Output of a DFT surrogate for known or invented materials (not simulated directly).

We ran ML-r²SCAN+rVV10 on a neutral S vacancy (V_S) in In₂CdS₄ (space group Fd3̄m) (S-rich) and found that its formation energy is 2.86 eV.
When a neutral Be vacancy (V_Be) in AgBe₂GaS₄ (space group P2₁/c) (Be-rich) is calculated with ML-r2SCAN meta-GGA, the formation energy is 4.17 eV.
When a neutral Te vacancy (V_Te) in Sr₄Cd₂As₂Te₃ (space group P6₃/mmc) (Te-rich) is calculated with ML-r²SCAN+rVV10, the formation energy is 4.45 eV.
When a neutral H vacancy (V_H) in indium oxyhydroxide (InO(OH)) (space group Pnma) (H-rich) is calculated with ML-r2SCAN meta-GGA, the formation energy is 3.29 eV.